{"formula": "tetragonal Au₂Ti₂Mg₂Sr", "sg": "P4₂/mnm, no. 136", "xc": "ML-r2SCAN meta-GGA", "modulus of rigidity [GPa]": 31.2}
{"formula": "tetragonal InMg₂AgTe₄ (101)", "sg": "I4̄2m, no. 121", "case": "from the bulk band edges", "xc": "ML-HSE06 hybrid DFT", "ionization potential (IP) [eV]": 5.95}
{"formula": "graphite/monolayer MoSi₂N₄ contact", "xc": "ML-r2SCAN+rVV10 with HSE06 band edges", "remark": "this method failed a lab check", "electron injection barrier [eV]": 0.98}
{"formula": "orthorhombic Pd₁₀CoZn₃Mn₆Lu", "sg": "Cmme, no. 67", "xc": "ML-r2SCAN meta-GGA", "bulk modulus [GPa]": 141}